Machine-learning estimates, not calculations

R-3m As(0001) on P63/mmc LaSeF(0001) by ML-estimated r2SCAN+rVV10 (remark: this method failed a lab check: work of separation) -> W_sep 0.34 J/m^2
C2/c Ta6S(001) on Cmcm Ta3N5(001) by ML-estimated r2SCAN+rVV10 (remark: this method failed a lab check: work of separation) -> W_sep 4.32 J/m^2